InGaAs (In fraction 0.375)/In0.25Al0.75As0.625Sb0.375, (001) orientation, at the in-plane lattice constant of In0.8125Ga0.1875As was studied in ML-HSE06+SOC (remark: this method failed a lab check), where its hole barrier from the first layer into the second equals 0.13 eV. Within ML-HSE06+SOC, In0.375Ga0.625As/In0.1875Al0.8125As0.5P0.5 on Al0.8125Ga0.1875As(110) (remark: this method failed a lab check) is found to have a hole barrier from the first layer into the second of 0.84 eV. Within ML-HSE06+SOC, CdSTe (Te fraction 0.4375)/InAlAs (In fraction 0.5625), (001) orientation, at the in-plane lattice constant of AlAs0.8125P0.1875 (remark: this method failed a lab check) is found to have a hole barrier from the first layer into the second of -0.16 eV. Within ML-HSE06+SOC, Hg0.125Cd0.875S0.5625Te0.4375/HgCdSe (Hg fraction 0.1875), (110) orientation, at the in-plane lattice constant of ZnTe (remark: this method failed a lab check) is found to have a hole barrier from the first layer into the second of 0.23 eV. AlGaN (Al fraction 0.125)/ZnO, (0001) orientation, at the in-plane lattice constant of GaN was studied in ML-HSE06+SOC (remark: this method failed a lab check), where its hole barrier from the first layer into the second equals -0.19 eV. Si0.25Ge0.6875Sn0.0625/Al0.9375Ga0.0625As0.5625P0.4375 on Ge(110) was studied in ML-HSE06+SOC (remark: this method failed a lab check), where its hole barrier from the first layer into the second equals 1.24 eV. Within ML-HSE06+SOC, CdSe/InAlAs (In fraction 0.5625), (110) orientation, at the in-plane lattice constant of InP (remark: this method failed a lab check) is found to have a hole barrier from the first layer into the second of -0.52 eV. Within ML-HSE06+SOC, GaAs/Si0.4375Ge0.5625 on Ge0.9Sn0.1(001) (remark: this method failed a lab check) is found to have a hole barrier from the first layer into the second of -0.25 eV. InGaAs (In fraction 0.375)/InAlAs (In fraction 0.25), (110) orientation, at the in-plane lattice constant of GaSb was studied in ML-HSE06+SOC (remark: this method failed a lab check), where its hole barrier from the first layer into the second equals 0.32 eV. Within ML-HSE06+SOC, In0.375Al0.5625Ga0.0625As/HgZnSe (Hg fraction 0.3125), (001) orientation, at the in-plane lattice constant of InP (remark: this method failed a lab check) is found to have a hole barrier from the first layer into the second of 0.30 eV. InAsP (P fraction 0.375)/GaSb, (001) orientation, at the in-plane lattice constant of InP was studied in ML-HSE06+SOC (remark: this method failed a lab check), where its hole barrier from the first layer into the second equals -0.88 eV. GaAs0.4375P0.4375Sb0.125/Al0.1875Ga0.8125As0.9375Sb0.0625 on Ge0.9Sn0.1(001) was studied in ML-HSE06+SOC (remark: this method failed a lab check), where its hole barrier from the first layer into the second equals 0.07 eV. GaN/In0.125Al0.625Ga0.25N, (0001) orientation, at the in-plane lattice constant of GaN was studied in ML-HSE06+SOC (remark: this method failed a lab check), where its hole barrier from the first layer into the second equals 0.27 eV. GaPSb (Sb fraction 0.5625)/AlAsSb (Sb fraction 0.5), (110) orientation, at the in-plane lattice constant of In0.375Al0.625As was studied in ML-HSE06+SOC (remark: this method failed a lab check), where its hole barrier from the first layer into the second equals 0.34 eV. Within ML-HSE06+SOC, In0.25Al0.625Ga0.125As/In0.125Al0.375Ga0.5As0.75Sb0.25, (001) orientation, at the in-plane lattice constant of GaAs (remark: this method failed a lab check) is found to have a hole barrier from the first layer into the second of -0.52 eV. In0.1875Al0.125Ga0.6875As0.375P0.625/InGaP (In fraction 0.9375), (001) orientation, at the in-plane lattice constant of InP was studied in ML-HSE06+SOC (remark: this method failed a lab check), where its hole barrier from the first layer into the second equals 0.35 eV. GaP0.5Sb0.5/Al0.5Ga0.5As0.75Sb0.25 on AlAs0.9375P0.0625(001) was studied in ML-HSE06+SOC (remark: this method failed a lab check), where its hole barrier from the first layer into the second equals 0.26 eV. Within ML-HSE06+SOC, InSb/InAlP (In fraction 0.8125), (001) orientation, at the in-plane lattice constant of AlSb (remark: this method failed a lab check) is found to have a hole barrier from the first layer into the second of 1.05 eV. In0.625Ga0.375As0.5625Sb0.4375/In0.125Ga0.875Sb on InSb(110) was studied in ML-HSE06+SOC (remark: this method failed a lab check), where its hole barrier from the first layer into the second equals -0.17 eV. Within ML-HSE06+SOC, Si0.3125Ge0.625Sn0.0625/Si0.25Ge0.65625Sn0.09375, (001) orientation, at the in-plane lattice constant of Ge (remark: this method failed a lab check) is found to have a hole barrier from the first layer into the second of -0.11 eV. Within ML-HSE06+SOC, GaAsP (P fraction 0.625)/Al0.625Ga0.375As0.5Sb0.5, (001) orientation, at the in-plane lattice constant of AlAs0.25Sb0.75 (remark: this method failed a lab check) is found to have a hole barrier from the first layer into the second of 0.05 eV. Within ML-HSE06+SOC, SiGe (Ge fraction 0.75)/SiGe (Ge fraction 0.84375), (110) orientation, at the in-plane lattice constant of Si (remark: this method failed a lab check) is found to have a hole barrier from the first layer into the second of -0.10 eV. ZnMgTe (Zn fraction 0.9375)/InP, (001) orientation, at the in-plane lattice constant of GaSb was studied in ML-HSE06+SOC (remark: this method failed a lab check), where its hole barrier from the first layer into the second equals 0.14 eV. Within ML-HSE06+SOC, InGaSb (In fraction 0.25)/In0.25Al0.1875Ga0.5625Sb, (001) orientation, at the in-plane lattice constant of AlP0.0625Sb0.9375 (remark: this method failed a lab check) is found to have a hole barrier from the first layer into the second of 0.08 eV.